formula & space group & theory & c-axis electron effective mass [m₀] \\
\hline
Na₅CoWSeO₅ & P4/mmm & ML-DFT-r2SCAN & 5 \\
RaAuF₆ & P1̄ & ML-DFT-r2SCAN & 11 \\
SrB₂Se₄ & Cccm & ML-DFT-r2SCAN & 0.6 \\
BaSrW₂O₈ & P2₁ & ML-DFT-r2SCAN & 5 \\
Li2AlNF2 & P-1 & ML-DFT-r2SCAN & 0.5 \\
Rb3Sc2Cd4Cu3Te10 & Cmme & ML-r2SCAN+rVV10 & 1.5 \\
Mg₃SnO₂(BiO₃)₂ & Pmc2₁ & ML-DFT-r2SCAN & 0.7 \\
KMgRhCl₆ & P3̄1c & ML-r2SCAN+rVV10 & 19 \\